Estimates for ideal, clean interfaces

Within ML-predicted r²SCAN+rVV10, Zr2Ni (101) on an Au (111) substrate is found to have a work of separation of 3.78 J/m².
NiB (111) on a Co2FeAl (100) substrate was studied in ML-predicted r²SCAN+rVV10, where its work of separation equals 4.72 J/m².
Within ML-predicted r²SCAN+rVV10, HoRh (100) on a Ca3Ti2O7 (100) substrate (remark: this method failed a lab check: work of separation) is found to have a work of separation of 1.66 J/m².
Within ML-predicted r²SCAN+rVV10, Ru (10-11) on a Ge (110) substrate (remark: this method failed a lab check: work of separation) is found to have a work of separation of 3.95 J/m².
Within ML-predicted r²SCAN+rVV10, CaAg (010) on a BeTe (110) substrate (remark: this method failed a lab check: work of separation) is found to have a work of separation of 0.61 J/m².
V8N (110) on a FeRh (100) substrate was studied in ML-predicted r²SCAN+rVV10, where its work of separation equals 4.92 J/m².
Ce (001) deposited on ZnGa2O4 (001) (spinel structure) was studied in ML-predicted r²SCAN+rVV10 (remark: this method failed a lab check: a work of adhesion's change between two substrates), where its work of separation equals 2.18 J/m².
Within ML-predicted r²SCAN+rVV10, NaMgF3 (010) on a CaI2 (0001) substrate is found to have a work of separation of 0.23 J/m².
Li (110) deposited on WSi2 (001) (molybdenum disilicide structure) was studied in ML-predicted r²SCAN+rVV10 (remark: this method has passed no lab check, and failed one on pairs that react), where its work of separation equals 2.39 J/m².
Within ML-predicted r²SCAN+rVV10, CuMnAs (001) on a MgSiAs2 (001) substrate (remark: this method failed a lab check: work of separation) is found to have a work of separation of 2.03 J/m².
P4/nmm SrHBr(001) on P-3m1 Li2CeN2(0001) was studied in ML-predicted r²SCAN+rVV10, where its work of separation equals 0.25 J/m².
Within ML-predicted r²SCAN+rVV10, NbIr3 (100) on a NaYS2 (10-14) substrate (remark: this method failed a lab check: work of separation) is found to have a work of separation of 2.12 J/m².
Within ML-predicted r²SCAN+rVV10, Ta (100) on a Ba2SnO4 (001) substrate (remark: this method failed a lab check: work of separation) is found to have a work of separation of 1.24 J/m².
Nb4O5 (100) on a TaSi2 (10-10) substrate was studied in ML-predicted r²SCAN+rVV10, where its work of separation equals 4.36 J/m².
Within ML-predicted r²SCAN+rVV10, Mo5Si3 (101) on a Te2O5 (001) substrate (remark: this method failed a lab check: work of separation) is found to have a work of separation of 2.36 J/m².
Ti2GaC (0001) on a LaCuO3 (11-20) substrate was studied in ML-predicted r²SCAN+rVV10, where its work of separation equals 7.5 J/m².
Within ML-predicted r²SCAN+rVV10, SrGa4 (101) on a TiW (100) [bcc (100)] substrate is found to have a work of separation of 3.28 J/m².
Within ML-predicted r²SCAN+rVV10, Cmc21 Rb2S3(110) on F-43m ZnS(111)B is found to have a work of separation of 0.68 J/m².
MoP (10-11) on a Mn2Au (103) substrate was studied in ML-predicted r²SCAN+rVV10, where its work of separation equals 3 J/m².
P63mc InN(11-20) on R3m GeTe(11-20) was studied in ML-predicted r²SCAN+rVV10, where its work of separation equals 0.99 J/m².
VIr3 (111) on a ZnSiO3 (100) substrate was studied in ML-predicted r²SCAN+rVV10 (remark: this method failed a lab check: work of separation), where its work of separation equals 1.75 J/m².
Fd-3m SrPd2(100) on Pm-3m ErMg(110) was studied in ML-predicted r²SCAN+rVV10, where its work of separation equals 2.67 J/m².
Cr3C (010) on a MgAg (110) substrate was studied in ML-predicted r²SCAN+rVV10, where its work of separation equals 3.37 J/m².
Within ML-predicted r²SCAN+rVV10, fcc Co (111) on an YB2 (10-11) substrate is found to have a work of separation of 3.1 J/m².
Within ML-predicted r²SCAN+rVV10, P6422 TaSi2(10-10) on P-4m2 HgCdTe2(001) [zincblende (100)] (remark: this method failed a lab check: work of separation) is found to have a work of separation of 1.4 J/m².
Within ML-predicted r²SCAN+rVV10, TiRe (110) on a Cu3Al (100) substrate is found to have a work of separation of 4.27 J/m².
Within ML-predicted r²SCAN+rVV10, HfIr3 (100) on a TiB (001) substrate is found to have a work of separation of 5.79 J/m².
Within ML-predicted r²SCAN+rVV10, I4/mmm WSi2(001) on P-6m2 InSe(0001) (remark: this method failed a lab check: work of separation) is found to have a work of separation of 0.42 J/m².
Within ML-predicted r²SCAN+rVV10, Re(0001) on Ga2O3(0001) (corundum structure) (remark: this method failed a lab check: a work of adhesion's change between two substrates) is found to have a work of separation of 1.44 J/m².
Cr (111) on a Na (110) substrate was studied in ML-predicted r²SCAN+rVV10, where its work of separation equals 1.25 J/m².
Zr (0001) on a LiC (011) substrate was studied in ML-predicted r²SCAN+rVV10 (remark: this method failed a lab check: work of separation), where its work of separation equals 1.85 J/m².
SrHfO3 (010) on a KMgF3 (100) substrate was studied in ML-predicted r²SCAN+rVV10, where its work of separation equals 2.07 J/m².